Approximate values from a learned model for known or invented materials (not first-principles results)

| Formula | Space group | Method | Mean electron effective mass [electron masses] |
|---|---|---|---|
| InN₃Sc₂ | Cmc2₁ | ML-DFT (r2SCAN) | 0.49 |
| Pb2PoBr2 | P-3c1 | ML-r2SCAN+rVV10 | 0.220 |
| ZnCd2Sb3P3O18 | Cm | ML-DFT (r2SCAN) | 0.41 |
| Ge₄Li₈Mn₃O₁₅ | Cm | ML-r2SCAN+U | 0.48 |
| CaO₈P₂Zr | Pnma | ML-DFT (r2SCAN) | 6.0 |
| Bi₂KRbSr₂ | P4mm | ML-r2SCAN+rVV10 | 0.178 |
| Na6B4O9 | P21/c | ML-DFT (r2SCAN) | 0.56 |
| BGaNiO₄ | Cmcm | ML-r2SCAN+U | 0.45 |
| F₂₀Na₅Ti₂V₃ | R-3m | ML-r2SCAN+U+rVV10 | 23.5 |
| BaBe₂O₇Si₂ | R3 | ML-DFT (r2SCAN) | 0.49 |
| H₂₇Ir₂C₃₃N₃ | P-1 | ML-r2SCAN+rVV10 | 5.4 |
| AuF₅Zn | P2 | ML-DFT (r2SCAN) | 2.65 |